These calculated values have been blurred a little, so none is exact

crystal, space group, case, method, remark, result
ordered ferroelectric HfZrO4, Pc, "Ta_i migration, charge state +2, unpaired electrons: 1", approximate DFT (r2SCAN), -, migration energy (E_m) parallel to [0 0 1] 2.53 eV
α-quartz GeO2, P3121, "Zr_i migration, charge state +4", approximate DFT (r2SCAN), -, migration energy (E_m) parallel to [0 0 1] 1.01 eV
zinc-blende ZnTe, F-43m, "interstitial vanadium diffusion, charge state +2, unpaired electrons: 3", approximate DFT (r2SCAN), "The search reached its limit of time before it had tried every likely hop, so a lower path is likelier than usual", energy barrier for three-dimensional migration 1.63 eV
orthorhombic NiSi, Pnma, B_i migration, approximate DFT (r2SCAN), -, migration energy (E_m) parallel to [1 0 0] 0.96 eV
rutile SnO2, P42/mnm, "H_i migration, charge state +1", approximate hybrid DFT (HSE06), -, migration energy (E_m) parallel to [0 0 1] 0.71 eV
zinc-blende InP, F-43m, "v_In-mediated Hf_In diffusion, charge state -2", approximate DFT (r2SCAN), -, energy barrier for three-dimensional migration 1.31 eV
C54 TiSi2, Fddd, C_i migration, approximate DFT (r2SCAN), -, migration energy (E_m) parallel to [1 0 0] 0.54 eV
4H-SiC, P63mc, "v_Si-mediated Ga_Si diffusion, charge state -1, unpaired electrons: 2", approximate DFT (r2SCAN), -, E_m in the (0 0 1) plane 5.14 eV
wurtzite GaN, P63mc, "v_Ga-mediated Mg_Ga diffusion, charge state -4", approximate DFT (r2SCAN), "The guest and the vacancy have formal charges of one sign, so they may repel, and be kept together only by the definition", E_m in the (0 0 1) plane 2.58 eV
cuprite Cu2O, Pn-3m, "Be_i migration, charge state +2", approximate DFT (r2SCAN), "In r2SCAN a form with the displaced host atom further from the guest, or the host further rearranged, lies up to 0.1 eV below the lowest compact form; The lowest form's or the saddle's largest moves, in the smaller cell and then in HSE06, add up to over 0.8 Å, so HSE06's value is less sure", energy barrier for three-dimensional migration 0.62 eV
MgO, Fm-3m, "Cr migration by the interstitial mechanism, rock-salt, charge +1, unpaired electrons: 5", approximate DFT (r2SCAN), -, energy barrier for three-dimensional migration 0.92 eV
Nb, Im-3m, "Au migration by the vacancy mechanism, bcc, on Nb's site, paired with a vacancy of Nb", approximate DFT (r2SCAN), -, energy barrier for three-dimensional migration 0.9 eV
hexagonal La2O3, P-3m1, "Si_i migration, charge state 0", approximate DFT (r2SCAN), -, E_m in the (0 0 1) plane 1 eV
zinc-blende GaAs, F-43m, "v_As-mediated Te_As diffusion, charge state -2", approximate DFT (r2SCAN), -, energy barrier for three-dimensional migration 2.8 eV
monoclinic ZrO2, P21/c, "La_i migration, charge state +3", approximate hybrid DFT (HSE06), -, migration energy (E_m) parallel to [1 -1 0] 2.1 eV
SnO, P4/nmm, "Sb migration by the interstitial mechanism, tetragonal, charge +1", approximate DFT (r2SCAN), -, E_m in the (0 0 1) plane 0.97 eV